Values estimated by a neural network for known or invented materials (not calculations):

formula & functional & remark & Young's modulus [GPa] \\
\hline
a-Si₀.₇₄₇N₀.₂₅₃:H (17 at.% H, ρ = 2.564 g/cm³) & ML-r2SCAN+rVV10 & a learned potential made the glass & 139 \\
amorphous Sb18As14Te52Se16 & ML-r2SCAN+rVV10 & a learned potential made the glass & 19.5 \\
a-SiN₀.₃₁₆ (ρ = 3.463 g/cm³) & ML-r2SCAN+rVV10 & a learned potential made the glass & 246 \\
amorphous Sb56Se25S19 & ML-r2SCAN+rVV10 & a learned potential made the glass & 23.6 \\
Ti-Cu metallic glass (16 at.% Cu, balance Ti) & ML-r²SCAN & a learned potential made the glass; the modulus is about 15% above a fully relaxed glass's & 89 \\
Ca-Ni-Al metallic glass (25 at.% Ni and 16 at.% Al, balance Ca) & ML-r²SCAN & a learned potential made the glass; the modulus is about 15% above a fully relaxed glass's & 27.8 \\
amorphous aluminum silicon boron zirconium oxide (Al₀.₄₇Si₀.₂₇B₀.₁₇Zr₀.₀₉O₁.₆₈) & ML-r2SCAN+rVV10 & a learned potential made the glass & 94 \\
amorphous Mo67Y33 oxynitride with 47% N & ML-r2SCAN+rVV10 & a learned potential made the glass & 112 \\